Machine-learning estimates, not calculations

estimated r2SCAN+rVV10 run on R32 Ni3Se2(01-12) on F-43m GaSb(110) (remark: this method failed a lab check: work of separation) finished: separation work = 1.2 J m⁻²
estimated r2SCAN+rVV10 run on CuZn(110) on a N-terminated MoN(11−20) substrate (remark: this method has passed no lab check, and failed one on pairs that react) finished: ideal work of separation (W_sep) = 1.3 J m⁻²